ML-hybrid DFT (HSE06) gives Na$_2$Si$_2$O$_5$(110) [#80] (from the bulk band edges) an ionisation energy of 7.7 eV.